Task: estimate the ML-r²SCAN+rVV10 result for monoclinic BiO₂(100) deposited on tetragonal SrMoO₄(001) (remark: this method failed a lab check).
Answer: W_sep 0.5 J m-2

Task: estimate the ML-r²SCAN+rVV10 result for trigonal CaZn₂As₂(0001) deposited on rhombohedral IrF₃(11-20) (remark: this method failed a lab check).
Answer: W_sep 1.9 J m-2